Estimates from a network trained on simulations for real and hypothetical materials (not first-principles results):

When monoclinic Cs<sub>3</sub>KMo<sub>2</sub>S<sub>8</sub> (cesium potassium molybdenum sulfide) (space group C2/c) is calculated with ML-HSE06+D3, the predicted band gap is 2.35 eV. We ran ML-r2SCAN on amorphous SiO<sub>2</sub>/HfO<sub>2</sub> with a mixed-oxide dipole layer (50% In, 50% V, 3.6×10¹⁴ cations/cm²) (remark: a learned potential made the glass; this method failed a lab check; the HfO2 is largely crystalline) and found that its threshold shift is -0.144 V. We ran an ML model of a dielectric-dependent hybrid with spin–orbit coupling on PbTiO<sub>3</sub>/Pb<sub>0.5</sub>Ba<sub>0.5</sub>TiO<sub>3</sub>, coherently strained to (001)-oriented SrTiO<sub>3</sub> (remark: this method failed a lab check) and found that its electron barrier from the first layer into the second is -0.08 eV. We ran ML-HSE06 with spin–orbit coupling on In0.1875Al0.8125As/GaAs0.5P0.5 on GaAs(001) (remark: this method failed a lab check) and found that its hole barrier from the first layer into the second is -0.23 eV. We ran ML-HSE06 with spin–orbit coupling on GaAs/Al0.6875Ga0.3125As on In0.875Ga0.125As(001) (remark: this method failed a lab check) and found that its hole barrier from the first layer into the second is 0.37 eV. We ran ML-r2SCAN+rVV10 with HSE06 band edges on a sulfur-site vacancy in orthorhombic CdBe<sub>4</sub>Se<sub>4</sub>S (space group Imm2) (in the growth that favours it most) (remark: further charges may be stable) and found that its formation energy with Fermi level in mid gap is 1.25 eV. We ran ML-r2SCAN+rVV10 with HSE06 band edges on ZrC(100)/1L-ZrSe<sub>3</sub> (remark: this method failed a lab check) and found that its electron barrier is 0.40 eV. When nitrogen substituting for oxygen in triclinic Sc<sub>17</sub>TiMo<sub>3</sub>O<sub>36</sub> (scandium titanium molybdenum oxide) (space group P1) is calculated with ML-r2SCAN with HSE06 band edges (remark: further charges may be stable), the transition level above valence band (+1/0) is 0.50 eV. When Ga<sub>0.6875</sub>In<sub>0.3125</sub>P/Ga<sub>0.875</sub>In<sub>0.125</sub>P, coherently strained to (001)-oriented In<sub>0.625</sub>Al<sub>0.375</sub>As is calculated with ML-HSE06 with spin–orbit coupling (remark: this method failed a lab check), the hole barrier from the first layer into the second is -0.08 eV. We ran an ML model of a learned potential on Ge<sub>39</sub>Te<sub>10</sub>S<sub>51</sub> glass (at.%) and found that its density is 3.43 g/cm³. We ran ML-r2SCAN on rhombohedral Hf<sub>2</sub>NBi (space group R-3m) and found that its phonon-limited resistivity at 300 K is 30.1 μΩ cm. When a-Si33.9Sc1.4O54.4N10.4 is calculated with ML-r2SCAN (remark: a learned potential made the glass), the predicted gap with tail states is 3.71 eV. When interstitial O in CaZr(PO4)2 (space group Pm-3m) is calculated with ML-r2SCAN with HSE06 band edges (remark: further charges may be stable), the transition level above valence band (+1/0) is 1.36 eV. We ran ML-r2SCAN on the (20-21) surface of VN (space group P-62m) and found that its work function is 3.99 eV. When Cu3Au(111) on Li2CO3(001) (zabuyelite structure) is calculated with ML-r2SCAN+rVV10 (remark: this method failed a lab check), the work of separation is 0.41 J/m². When rhombohedral La<sub>5</sub>Y<sub>2</sub>Ga<sub>7</sub>O<sub>21</sub> (lanthanum yttrium gallium oxide) (space group R3) is calculated with ML-r2SCAN, the predicted band gap is 4.62 eV.